# Learned estimates of DFT results for materials that may not exist

When barium substituting for cesium (Ba_Cs) in Cs₂MgSi₄Te₈ in I4̄2m, No. 121 (at the defect's most favorable μ limit) is calculated with ML-r2SCAN+rVV10 with HSE06 band edges (remark: further charges may be stable), the energy of defect formation with the Fermi level at the gap centre is 0.9 eV.
When Ni₃Sb₁₆IrPd₃Au in P6₃mc, No. 186 is calculated with ML-r²SCAN, the shear modulus is 47 GPa.
When the Ti₃Pt₅/Si(111) interface, with interfacial Mg is calculated with ML-r2SCAN with HSE06 band edges (remark: this method failed a lab check), the Ec − EF at the interface is 0.6 eV.
When the (101̄4) CoSc₇Cl₁₂ surface in R3̄, No. 148 is calculated with ML-r²SCAN, the γ_surf is 0.2 J/m².
When the (211) Ba₂HfVS₆ surface in Fm3̄m, No. 225 is calculated with ML-r²SCAN, the WF is 5.2 eV.
We ran ML-r2SCAN+rVV10 with HSE06 band edges on Er on Ba's site in Ba5SnTe6 in C2/m (remark: further charges may be stable; 4f levels left out) and found that its (+/0) charge transition level above the VBM is 2.3 eV.
We ran ML-HSE06 on Rb₃AsS₄ in Pnma, No. 62 and found that its estimated bandgap energy is 3.4 eV.
When amorphous Al47Sr38Si15 oxide is calculated with ML-HSE06 (remark: a learned potential made the glass), the estimated band gap including tail states is 5.0 eV.
When an AlB2-type ThNi₂(0001)/cubic C(110) Schottky contact is calculated with ML-r2SCAN+rVV10 with HSE06 band edges (remark: this method failed a lab check), the Ec − EF at the interface is 4.3 eV.
We ran ML-HSE06 on the (010) surface of La3ON4Br in Pnma (from the bulk band edges) and found that its IP is 3.8 eV.
We ran ML-HSE06 + SOC on an Al₀.₇₅Ga₀.₂₅As₀.₅P₀.₅/AlP₀.₄₃₇₅As₀.₅₆₂₅ heterostructure on a (001) GaAs substrate (remark: this method failed a lab check) and found that its Ev(Al₀.₇₅Ga₀.₂₅As₀.₅P₀.₅) - Ev(AlAs₀.₅₆₂₅P₀.₄₃₇₅) is 0.1 eV.
When Zr8Cu3Ni4Mo2Rh3 in Pmm2 is calculated with ML-r²SCAN, the orientation-averaged linear expansion coefficient α(300 K) is 9 ppm/°C.
We ran ML-r²SCAN on a neutral sulfur-site vacancy (V_S) in PdS in Pnnm, No. 58 (in the sulfur-rich limit) and found that its formation energy E_f is 2.7 eV.
We ran ML-r²SCAN on Cs₂NaK₂ReO₆ in C2/m, No. 12 and found that its me* is 1.4 m0.
We ran ML-r²SCAN on a neutral vanadium-site vacancy (v_V) in SrV₂Ge₂ in I4/mmm, No. 139 (in the vanadium-rich limit) and found that its formation energy E_f is 1.8 eV.
When the YSe/GaSb(110) interface is calculated with ML-r²SCAN, the interfacial energy γ is 0.1 J/m².
We ran ML-r²SCAN on crystalline MoVN₂ on amorphous SiO₂ (remark: a learned potential made the glass) and found that its W_sep (unrelaxed) is 0.8 J/m².
When CaZnO2 in I-42d is calculated with ML-r²SCAN, the low-frequency dielectric constant is 9.
We ran ML-r2SCAN+rVV10 on LiAlO2 in P-4m2 and found that its incompressibility is 113 GPa.
When Bi₁₄Te₁₃Se₈ in R3̄, No. 148 is calculated with ML-r²SCAN, the high-frequency dielectric constant ε∞ (r2SCAN) is 21.
When the (011) Zr₂Si₃ surface in Pmmn, No. 59 is calculated with an ML model of the study of adsorption in HSE06 (starting from r2SCAN's structures), the E_ads(H) from HSE06 is -0.7 eV.
When crystalline HfVN2 on amorphous ZrO2 with 2 O/nm² between them is calculated with ML-r²SCAN (remark: a learned potential made the glass; this method failed a lab check), the metal gate effective work function is 3.8 eV.
When K₂PdH₆ in Fm3̄m, No. 225 is calculated with ML-r²SCAN, the effective hole mass is 2.5 m0.
We ran ML-r2SCAN+rVV10 on amorphous Sb49Y41B10 oxynitride with 44% N (remark: a learned potential made the glass) and found that its material density is 5.5 g cm⁻³.